ML estimates for real and hypothetical materials (not calculations):

orthorhombic MgSe₂O₅ (Pbcn), Cl_O | ML-DD-RSH-CAM (remark: further charges may be stable) | acceptor ionization energy (0/-): 3.60 eV
monoclinic Cu₂GaAlSe₂S₂ (C2), Sb_Se | ML-r2SCAN with HSE06 band edges (remark: further charges may be stable) | acceptor ionization energy (0/-): 1.00 eV